Calculated results with some random noise added

* zinc-blende Si<sub>0.5</sub>Ge<sub>0.5</sub>, complex of oxygen at an interstitial site and a phosphorus-on-germanium substitution (O<sub>i</sub>–P<sub>Ge</sub>), ordered alloy phase: approximate HSE06 binding energy (positive if they attract) (P_Ge(+1) + O_i(0) → P_Ge–O_i(+1)) 0.27 eV
* magnesium oxide in Fm-3m, complex of a lithium-on-magnesium substitution and a lithium-on-magnesium substitution (Li<sub>Mg</sub>–Li<sub>Mg</sub>): approximate HSE06 binding energy (positive if they attract) (Li_Mg(0) + Li_Mg(0) → Li_Mg–Li_Mg(0)) 0.69 eV
* monoclinic hafnium oxide in P2<sub>1</sub>/c, complex of lithium at an interstitial site and a nitrogen-on-oxygen substitution (Li<sub>i</sub>–N<sub>O</sub>): approximate HSE06 (remark: some electrons of N_O–Li_i(-2) may be the host's own) transition level below conduction band (0/-2) 0.62 eV
* hexagonal germanium dioxide, complex of an oxygen vacancy defect and a phosphorus-on-germanium substitution (Vac<sub>O</sub>–P<sub>Ge</sub>): approximate HSE06 (remark: P_Ge–v_O(+3) has rearranged away from the named sites; P_Ge–v_O(+3) may not be converged) binding energy (positive if they attract) (Fermi level at the host's own trapped hole's level) -0.44 eV
* molybdenite (molybdenum disulfide) in P6<sub>3</sub>/mmc, complex of a molybdenum vacancy defect and a fluorine-on-sulfur substitution (Vac<sub>Mo</sub>–F<sub>S</sub>): approximate HSE06 transition level above valence band (0/-1) 0.33 eV
* 4H-SiC in P63mc, vanadium (V, which isn't a vacancy) on Si's site next to a vacancy of C: approximate HSE06 binding energy (positive if they attract) (vanadium_Si(0) + v_C(+2) → vanadium_Si–v_C(+2)) 0.77 eV
* c-indium oxide, complex of a zirconium-on-indium substitution and a fluorine-on-oxygen substitution (Zr<sub>In</sub>–F<sub>O</sub>): approximate HSE06 binding energy (positive if they attract) (F_O(+1) + Zr_In(+1) → F_O–Zr_In(+2)) -0.75 eV
* corundum (alumina), complex of an aluminum vacancy defect and a germanium-on-aluminum substitution (Vac<sub>Al</sub>–Ge<sub>Al</sub>): approximate HSE06 (remark: Ge_Al–v_Al can rearrange into a lower defect) transition level below conduction band (+1/0) 7.31 eV
* alpha-calcium fluoride, complex of a fluorine vacancy defect and an oxygen-on-fluorine substitution (Vac<sub>F</sub>–O<sub>F</sub>): approximate HSE06 transition level below conduction band (-1/-2) 0.14 eV
* monoclinic zirconia in P2<sub>1</sub>/c, complex of hydrogen at an interstitial site and fluorine at an interstitial site (H<sub>i</sub>–F<sub>i</sub>): approximate HSE06 (remark: F_i–H_i can rearrange into a lower defect) transition level above valence band (0/-2) 4.4 eV
* bromellite (beryllium oxide), complex of hydrogen at an interstitial site and an oxygen vacancy defect (H<sub>i</sub>–Vac<sub>O</sub>): approximate HSE06 transition level above valence band (-1/-3) 8.21 eV
* silicon-I, complex of nickel at an interstitial site and substitutional zinc (Ni<sub>i</sub>–Zn<sub>Si</sub>): approximate HSE06 (remark: at or just beyond a band edge in HSE06) transition level above valence band (+1/0) 0.07 eV